- RbBaSb (P6₃/mmc, No. 194), T = 300 K: ML-DFT (r2SCAN) isotopically pure lattice thermal conductivity 0.87 W/m·K
- Rb₂TlInO₄ (I4̄, No. 82): ML-DFT (r2SCAN) direction-averaged phonon thermal conductivity of the isotopically pure crystal at room temperature from the Boltzmann transport equation with r2SCAN 1.22 W/m·K
- Be₄Al₂Sn₂Ru₂O₁₃ (P4₁, No. 76), T = 300 K: ML-DFT (r2SCAN) isotopically pure lattice thermal conductivity 7.4 W/m·K
- Er₂GeO₅ (C2/c, No. 15), T = 300 K: ML-DFT (r2SCAN) isotopically pure lattice thermal conductivity 2.97 W/m·K
- AgLuO2 (R-3m), temperature: 300: ML-r2SCAN+rVV10 direction-averaged phonon thermal conductivity of the isotopically pure crystal at room temperature from the Boltzmann transport equation with r2SCAN 15.0 W/m·K
- Gd₂MgHfO₆ (P2₁/m, No. 11), T = 300 K: ML-DFT (r2SCAN) isotopically pure lattice thermal conductivity 3.7 W/m·K
- Mg3Mn2(CN2)5 (C2/m), at 300 K: ML-DFT (r2SCAN) isotopically pure lattice thermal conductivity 8.2 W/m·K
- In₃Te₃As₂P (P312, No. 149): ML-r2SCAN+rVV10 direction-averaged phonon thermal conductivity of the isotopically pure crystal at room temperature from the Boltzmann transport equation with r2SCAN 2.65 W/m·K
- CdCu₂Sn₂Te₄Se₂ (Pmn2₁, No. 31), temperature: 300: ML-DFT (r2SCAN) direction-averaged phonon thermal conductivity of the isotopically pure crystal at room temperature from the Boltzmann transport equation with r2SCAN 2.33 W/m·K
- Zn₁₄Cd₇Sn₁₂Se₁₅S₁₈ (C2/c, No. 15), T = 300 K: ML-DFT (r2SCAN) isotopically pure lattice thermal conductivity 1.21 W/m·K
- Ga₂Hg₆Te₃Se₄O₃ (C2/c, No. 15), T = 300 K: ML-r2SCAN+rVV10 isotopically pure lattice thermal conductivity 0.47 W/m·K
- Cd₂ScSbO₆ (R3, No. 146): ML-DFT (r2SCAN) direction-averaged phonon thermal conductivity of the isotopically pure crystal at room temperature from the Boltzmann transport equation with r2SCAN 5.5 W/m·K